Machine-learning estimates, not calculations

We ran surrogate HSE06 on P on O's site next to a vacancy of Hf in HfO2 [Pca21] and found that its binding energy Eb (neutral pair from neutral constituents, energy released on pairing) is 6.84 eV.